## Gd₂O₂S (gadolinium oxysulfide) (P3̄m1, no. 164)
ML-r²SCAN results
energy of the next same-spin conduction band above the lowest conduction band: 0.58 eV

## BaAl₂Se₂S₂ (Cccm, no. 66)
ML-r2SCAN and r2SCAN+rVV10 results
highest LO frequency of the IR-active modes: 483 cm⁻¹

## GaMoS₂ (Cmmm, no. 65)
ML-r2SCAN+rVV10 results
crystal binding energy relative to isolated atoms: 4.41 eV per atom

## PdHfSnSe₄ (Imma, no. 74)
ML-HSE06 results
predicted band gap with SOC: 0.02 eV

## ordered MgTe₀.₈S₀.₂ (P3m1, no. 156)
ML-r2SCAN+rVV10 and r2SCAN results
largest squared electromechanical coupling factor for thickness-shear vibration: 5.2 %

## Ca5Pd4Ge (P4/mmm)
ML-r²SCAN results
solar absorptance αs (opaque): 31.5 %

## CaMg4Pd (Pmma)
ML-r²SCAN results
C11: 56 GPa

## Ni₂CuCrO₃S (P4/nmm, no. 129)
ML-r²SCAN results
ZPE: 58.6 meV/atom